# Predictions of a model fitted to DFT (not simulated directly)

Formula	Symmetry	System	Theory	Remark	Result
Ti3Al5	Pmmm	(100) surface	ML-r2SCAN meta-GGA	-	γ_surf 1.77 J m-2
Ba2GaWO6	R-3m, rhombohedral	-	ML-HSE06 hybrid DFT	-	predicted E_gap 1.33 eV
CuIr2O6	P321, trigonal	(30-32) face	ML-r²SCAN+rVV10	-	work function Φ 6.10 eV
TcRh3Ge2	P4/mmm, tetragonal	(1 1 2) face	ML-RPBE	-	ΔE_H (RPBE) -0.55 eV
Cs2SeS2	Cmc21	-	ML-HSE06 hybrid DFT	-	predicted E_gap 2.18 eV
Ta2Al3Ga3Fe	P4/mmm	-	ML-r²SCAN, from the Fermi surface	-	mean free-carrier plasma frequency ω_pl 3.34 eV
MnPd	P4/mmm	-	ML-DFT (PBEsol)	-	room-temperature resistivity 10.9 uOhm cm
RbSmVC2O7	Cmmm, orthorhombic	fluorine substituting for oxygen	ML-r²SCAN with HSE06 band edges	further charges may be stable; 4f levels left out	charge-state transition level (0/−) referenced to the VBM 2.24 eV
Sc12As3Si	C2/m	-	ML-r2SCAN meta-GGA	-	predicted E_gap 0.00 eV
a-Ge0.9Zr0.1O2/Si	-	-	ML-r²SCAN with hybrid band edges	a learned potential made the glass; this method failed a lab check	conduction band offset (Ge0.9Zr0.1O2 relative to Si) 0.79 eV
melt-quenched amorphous Zr18.7Si8Hf6.7O66.7	-	-	ML-r²SCAN with HSE06's shift	a learned potential made the glass; this method failed a lab check	predicted band gap energy by the Tauc method 5.34 eV
amorphous Co36Ti40Si14Nb10	-	-	ML-r2SCAN meta-GGA	a learned potential made the glass; the modulus is about 15% above a fully relaxed glass's	Young's modulus of elasticity 143 GPa